| Formula | Symmetry | Case | Method | Result |
|---|---|---|---|---|
| IrScSi2 | Pnma | - | ML-DFT (r2SCAN) | plasma energy ħω_p 2.0 eV |
| Pt2CeBa7 | C2/m | (11-1) facet | ML-DFT (r2SCAN) | WF 2.3 eV |